Surrogate-model predictions for known or invented materials (not simulated directly).

amorphous Ti61Al27Hf12 oxide was studied in ML-r²SCAN (remark: a learned potential made the glass), where its static relative permittivity equals 21.7. Within ML-r²SCAN, ZnO-K$_{2}$O-WO$_{3}$ glass (molar ratio 88.5:4.2:7.3) (remark: a learned potential made the glass) is found to have a static relative permittivity of 12.9.